Na₂₁Ag₃Bi₈O₃₂ [P4̄3n] | ML-r2SCAN meta-GGA | plasma frequency 0.64 eV
La₂FeRhTe₆ [C2/m] | ML-r2SCAN meta-GGA | plasma frequency 1.38 eV